Estimates, from a fitted model

Table. ML-estimated volume per atom [Å³].
In3Nb2S3N2: 18.0
BeH8SCl8: 18.3
ZnSnCO3F2: 13.2
TbBiIn [P6/mmm, hexagonal]: 28
Lu4SiAg6SO14: 13.6
Ca3Si8: 19.7
NdSiPd: 20
KSn2: 35